ML estimates for materials that may not exist (not first-principles results):

At the ML-r2SCAN meta-GGA level, Li$_2$NiIn$_2$O$_5$ in No. 15 shows a formation energy per atom of -1.78 eV atom⁻¹.